Crystal, Space group, Functional, Result
gold(111) [Fm3̄m]/barium zinc fluoride (110) [Cmc2₁] junction, -, ML-r²SCAN+rVV10, interface dipole 0.14 eV
K₄Hf₉W₃O₂₅, Im3̄m, ML-r2SCAN, Young's modulus 269 GPa